Machine-learning estimates, not calculations

monoclinic HfO2, complex of the Zr_Hf substitutional defect and an extra Mn atom between lattice sites at nearest-neighbour separation; estimated HSE06 (remark: shallow levels aren't counted); transition level above valence band (-1/-2): 5.61 eV
4H-SiC, B_Si substitution next to an O atom occupying a Si site; ML-HSE06 (remark: shallow levels aren't counted); transition level above valence band (+1/0): 1.2 eV
wurtzite BeO (P63mc), substitutional B on the Be sublattice paired with La on the Be site; surrogate HSE06; binding energy with pair and constituents neutral: 3.51 eV
alpha-Al2O3 (R-3c), Ti on Al's site next to interstitial Cu; ML-predicted HSE06 (remark: shallow levels aren't counted); +1/0 level, VBM-referenced: 5.34 eV
w-AlN, single Mn atom replacing Al adjacent to Mo occupying one Al site; estimated HSE06; charge-conserving binding energy for Mn_Al(+1) + Mo_Al(+2) → Mn_Al–Mo_Al(+3): -0.21 eV
α-quartz SiO2, substitutional C on the O sublattice paired with a C interstitial; ML-HSE06; pair binding energy (C_O(-2) + C_i(-2) → C_O–C_i(-4)): -1.51 eV
tetragonal ZrO2, Cr in interstitial configuration in the +4 charge state; ML-estimated r2SCAN; diffusion barrier: 2.3 eV
fluorite CaF2, Zr replacing a Ca atom paired with interstitial Ni; ML-predicted HSE06 (remark: shallow levels aren't counted); thermodynamic charge transition level (-2/-3) from the valence band: 9.36 eV
C (Fd-3m), N on C's site next to vanadium (V, which isn't a vacancy) on C's site; ML-predicted HSE06; binding energy (Fermi level at the conduction band minimum, positive if bound): 2.06 eV
β-Ga2O3, nearest-neighbor pair of interstitial nitrogen and nitrogen replacing an oxygen atom; surrogate HSE06; binding energy (attraction positive) for N_O(+1) + N_i(+2) → N_O–N_i(+3): 0.75 eV
SiGe, ordered as zinc blende (the real alloy is random), nearest-neighbour pair of a single Si vacancy and Mg substituting for Si; ML-predicted HSE06; binding energy for all-neutral constituents: 1.04 eV
diamond cubic silicon (#227), vanadium interstitial neighboring the nitrogen interstitial; surrogate HSE (remark: shallow levels aren't counted); (+1/0) donor level above the valence band: 0.7 eV
hexagonal GaN, first-neighbour pair formed by Mg at a site normally held by Ga and a single Fe interstitial; ML-predicted HSE06 (remark: shallow levels aren't counted); +2/+1 level relative to the VBM: 0.76 eV
zinc-blende InP, Se-on-P substitution in the first coordination shell of the Cr interstitial; surrogate HSE06 (remark: shallow levels aren't counted); transition level above valence band (+3/+2): 0.03 eV
bixbyite In2O3, nearest-neighbor pair of a Cl_O substitution and arsenic substituting for indium; surrogate HSE06 (remark: shallow levels aren't counted); thermodynamic charge transition level (+3/+1) from the valence band: 1.72 eV
rutile TiO2, I on O's site next to interstitial Cu; ML-estimated HSE06; binding energy of the pair in charge state +3: 0 eV
Au (Fm-3m), vacancy-mediated Cd diffusion, fcc, on Au's site, paired with a vacancy of Au; surrogate r2SCAN; rate-limiting migration barrier: 0.91 eV
bulk 2H-WSe2, S_int^-2; surrogate r2SCAN; long-range migration barrier: 1.27 eV
zinc-blende GaAs, Br_As-W_Ga pair; ML-predicted HSE06; energy gain upon Br_As(+2) + W_Ga(0) → Br_As–W_Ga(+2): 0.55 eV
rutile GeO2, +3 state of the interstitial As atom; ML-r2SCAN; long-range migration barrier: 1.78 eV
bulk 2H-WS2, C_W substitution next to a phosphorus atom occupying a sulfur site; ML-estimated HSE06 (remark: shallow levels aren't counted); transition level above valence band (0/-1): 0.34 eV
rutile SnO2 (P42/mnm), Ta substituting for Sn next to Te substituting for O; estimated HSE06; binding energy associated with Ta_Sn(+1) + Te_O(0) → Ta_Sn–Te_O(+1): 0.16 eV
hexagonal La2O3, complex of a C_O substitution and substitutional W on the La sublattice; estimated HSE06; binding energy (attraction positive) for C_O(+4) + W_La(+3) → C_O–W_La(+7): -0.17 eV
Hf0.5Zr0.5O2 in hafnia's polar orthorhombic form, with Hf and Zr in alternate (001) planes, complex of Ag substituting for Hf and a N interstitial; ML-HSE06; energy released by the reaction Ag_Hf(-3) + N_i(-1) → Ag_Hf–N_i(-4): -0.11 eV